README: all listed values are machine-learned estimates of what the stated method would give and should not be cited as calculations or measurements. Some random noise has been added.

For reference, the estimated hybrid DFT (HSE06) capture energy (drop in energy on adding one neutral interstitial to the neutral cluster) for Ag at an interstitial site bound to a monovacancy with two As substituted in its first shell in diamond-cubic germanium is 3.32 eV.
Our estimated hybrid DFT (HSE06) estimate of the pairing energy (positive = bound) for neutral pair from neutral constituents for an Y atom occupying a Ge lattice site next to Fe at an interstitial site in zinc-blende SiGe (#216, an ordered alloy) is 2.54 eV.
Entry for a vacancy decorated with three P and one Se on adjacent substitutional sites in diamond-cubic germanium: estimated hybrid DFT (HSE06) overall cluster binding energy (all species neutral, positive when more stable than the fully separated parts) = 6.2 eV.
The short answer is that the estimated hybrid DFT (HSE06) incremental binding energy (separate cluster and interstitial minus the combined complex, all neutral) for Al at an interstitial site held at the TeV cluster in diamond-cubic Ge (Fd-3m) is 4.39 eV.
If you need the total binding energy (energy released on assembling the neutral cluster from isolated neutral defects) for the In2SbV cluster in diamond cubic silicon (Fd-3m, No. 227), estimated hybrid DFT (HSE06) gives 4.8 eV.
The entry for an extra Pt atom between lattice sites added to a vacancy whose nearest neighbours include one Si in diamond-cubic germanium records the estimated hybrid DFT (HSE06) interstitial detachment energy (cost of moving the added interstitial far from the cluster, all species neutral) as 4.5 eV.
The binding energy Eb (neutral pair from neutral constituents, positive if bound) for a N–Na defect pair (N_Si–Naᵢ) in zinc-blende SiGe (an ordered alloy), according to estimated hybrid DFT (HSE06), is 0.8 eV.
As for substitutional bromine neighboring substitutional tellurium in diamond cubic silicon (Fd-3m), the binding energy (positive if they attract) (between neutral defects) with estimated hybrid DFT (HSE06) comes out at 2.5 eV.
The estimated hybrid DFT (HSE06) functional places the binding energy (positive if they attract) (between neutral defects) for the tungsten–aluminum complex (W_Ge–Al_i) in Ge at 2.1 eV.
The short answer is that the estimated hybrid DFT (HSE06) interstitial binding energy (relative to the existing neutral cluster and a distant neutral interstitial, positive if bound) for an interstitial Na atom trapped by a vacant site bordered by two As in substitutional positions in diamond-cubic Ge is 1.6 eV.
The association energy for neutral defects (energy released on pairing) that estimated hybrid DFT (HSE06) assigns to a B interstitial defect next to a substitutional Pd atom (Bᵢ–Pd_Si) in diamond cubic Si is about 3.67 eV.
The estimated hybrid DFT (HSE06) data give the complex binding energy for neutral defects (positive = bound) for interstitial Cr next to interstitial Mo in diamond cubic Si (Fd-3m) as about 1.0 eV.
